Q: What does ML-r2SCAN+rVV10 give for glassy La0.71Hf0.24Y0.05O1.62 (remark: a learned potential made the glass)?
A: The E_form is -3.73 eV atom⁻¹.

Q: What does ML-r2SCAN give for the a-SiO2/a-HfO2 interface with Ga–Yb oxide interlayer (cation ratio 50:50) (remark: a learned potential made the glass; this method failed a lab check; the HfO2 is largely crystalline)?
A: The ΔV_th is -0.069 V.

Task: estimate the ML-HSE06 + spin-orbit coupling result for the junction between Si0.59375Ge0.28125Sn0.125 and Zn0.4375Mg0.5625S, strained to Si0.5Ge0.5 (001) (remark: this method failed a lab check).
Answer: CBO (second layer − the first layer) 0.39 eV

Q: What does ML-r2SCAN give for hexagonal intermetallic SrMg3Ag2 (space group P6/mmm)?
A: The ω_p is 5.38 eV.

Q: What does ML-r2SCAN with HSE06 band edges give for a H interstitial (H_i) in monoclinic titanium(IV) oxide (space group C2/m) (remark: further charges may be stable)?
A: The transition level ε(+/0) measured from the VBM is 3.92 eV.

Task: estimate the ML-r2SCAN result for Rh2PdSn4 (space group C2/m).
Answer: intrinsic resistivity at 300 K 20.6 μΩ cm

Q: What does ML-HSE06 give for glassy SiScOxNy (Si:Sc = 94:6, O:N = 65:35) (remark: a learned potential made the glass)?
A: The predicted E_g (with band tails) is 4.31 eV.

Task: estimate the ML-r2SCAN result for AlBO3 (space group C2/m) (at 300 K).
Answer: κ_L (isotopically pure) 46 W m-1 K-1

Q: What does ML-r2SCAN+U, with HSE06's ε∞ give for rhombohedral MgTi2CdB4O12 (space group R-3)?
A: The static k value is 13.7.

Q: What does ML-HSE06 give for an Al-for-Mg substitution (Al_Mg) in half-Heusler lithium magnesium nitride (remark: further charges may be stable)?
A: The acceptor ionization energy (0/−) is 3.36 eV.

Q: What does ML-r2SCAN with HSE06 band edges give for Ir on ZnO(000-1) (remark: this method failed a lab check)?
A: The Schottky barrier Φ_n is 0.10 eV.

Task: estimate the ML-r2SCAN with HSE06's shift result for amorphous Sc78Y22 oxynitride with 74% N (remark: a learned potential made the glass; this method failed a lab check).
Answer: predicted optical gap E_opt from Tauc extrapolation 2.91 eV

Task: estimate the ML-r2SCAN result for tetragonal intermetallic CoNi4Zn3 (space group P4/mmm).
Answer: formation enthalpy -0.15 eV atom⁻¹

Q: What does ML-r2SCAN on a learned potential's paths give for O hopping between interstitial positions in tetragonal magnesium copper cadmium oxide Mg2CuCdO4 (space group P4/mmm) (ion charge: -2, path: the easiest)?
A: The migration energy is 1.00 eV.

Task: estimate the ML model of a dielectric-dependent hybrid + spin-orbit coupling result for the junction between β-Al1.5In0.25Ga0.25O3 and β-AlGaO3, strained to β-Al0.75In0.5Ga0.75O3 (010) (remark: this method failed a lab check).
Answer: CBO (second layer − the first layer) 0.08 eV

Q: What does ML-r2SCAN give for the dilute limit of Al doping in tetragonal elemental tin (space group I4_1/amd)?
A: The ΔH_sol (elemental solute reference) is 0.38 eV.

Task: estimate the ML-r2SCAN result for Bi2Pt2O7 (space group Fd-3m).
Answer: predicted bandgap energy 0.98 eV

Q: What does ML-r2SCAN give for trigonal lead niobium sulfide PbNb6S8 (space group P-3)?
A: The elastic shear modulus is 62 GPa.

Task: estimate the ML-HSE06 result for rhombohedral barium calcium nickel oxide Ba7Ca2Ni5O20 (space group R-3m).
Answer: predicted bandgap energy 2.34 eV

Q: What does ML-r2SCAN+rVV10 with HSE06 band edges give for Be(0001) bonded to Sc2O3(110)?
A: The Schottky barrier Φ_n is 2.02 eV.

Q: What does ML-r2SCAN+rVV10 give for Na(110) bonded to TiC(001) (remark: this method failed a lab check)?
A: The work of separation W_sep is 1.00 J/m2.

Task: estimate the ML-HSE06 result for the (100) surface of monoclinic BaZrGe2O7 (space group P2_1/c) (from the bulk band edges).
Answer: VBM depth below vacuum 8.08 eV

Q: What does ML-r2SCAN+rVV10 give for triclinic C16H12BrFO2S (space group P-1)?
A: The hole effective mass is 9.3 m₀.

Q: What does ML-r2SCAN give for Cr3Ir on amorphous ZrO2 (remark: a learned potential made the glass)?
A: The ideal work of separation with unrelaxed surfaces is 3.12 J/m2.

Q: What does ML-r2SCAN give for melt-quenched amorphous B16Co12W72 (remark: a learned potential made the glass; the modulus is about 15% above a fully relaxed glass's)?
A: The Young's modulus E is 242 GPa.

Task: estimate the ML-r2SCAN+rVV10 result for glassy Si0.58Sn0.2Ge0.17B0.05O1.975 (remark: a learned potential made the glass).
Answer: density (d) 3.22 g/cm^3

Task: estimate the ML-r2SCAN result for orthorhombic SrPPdPt (space group Fddd).
Answer: ω_p 2.97 eV

Q: What does ML-HSE06 + spin-orbit coupling give for the junction between Zn0.3125Cd0.6875Se and GaAs0.6875Sb0.3125, strained to Si0.15625Ge0.84375 (001) (remark: this method failed a lab check)?
A: The CBO (second layer − the first layer) is 0.49 eV.

Q: What does ML-r2SCAN+rVV10 give for bilayer AgGaP2Se6 (remark: this method failed a lab check)?
A: The ideal work of separation is 0.266 J/m2.

Task: estimate the ML-r2SCAN result for rhombohedral RaAs2B2O7 (space group R32).
Answer: clamped-ion dielectric permittivity ε(∞) 3.14

Q: What does ML-r2SCAN+rVV10 give for triclinic Rb8Mn4H21F3 (space group P-1)?
A: The electron effective mass is 3.2 m₀.

Q: What does ML-r2SCAN+rVV10 give for tetragonal Ge3Sb (space group P4mm)?
A: The compression modulus is 56 GPa.